Calculated results with some random noise added

Task: estimate the approximate HSE06 hybrid DFT result for Al on Hf's site next to Ta on Hf's site in HfO2 [Pca21].
Answer: binding energy (positive if they attract) (between neutral defects) 3.83 eV

Q: What does approximate HSE06 hybrid DFT give for Ca on Ga's site next to interstitial F in wurtzite GaN [P63mc] (remark: Ca_Ga–F_i(0) can rearrange into a lower defect; Ca_Ga–F_i can rearrange into a lower defect; F_i can rearrange into a lower defect)?
A: The binding energy (positive if they attract) (Ca_Ga(-1) + F_i(+1) → Ca_Ga–F_i(0)) is 0.58 eV.